Estimates, from a fitted model

# ML-estimated bandgap [eV]; ML-estimated incompressibility [GPa]; ML-estimated dielectric constant; ML-estimated atomic volume [Å³]
Na$_{2}$Ga$_{2}$Sn$_{0.85}$Ge$_{0.15}$S$_{6}$: 2.84 24.9 8.3 24.3
Te$_{0.2}$Se$_{0.8}$: 1.44 17.2 15.3 27.8
GeCuS2: 1.86 73 11.7 19.23
Si$_{0.94}$Ge$_{0.06}$O$_{2}$: 8.08 44.0 4.67 12.84
P2$_{1}$2$_{1}$2$_{1}$ CaTe$_{3}$Bi: 0.30 33.4 46.9 33.1
RbOsSbO$_{6}$: 1.06 116 15.3 14.63
S9Sb2Ti3: 0.97 38.5 98 21.1
Rb$_{6}$Mo$_{4}$O$_{15}$: 4.58 25.2 6.8 19.35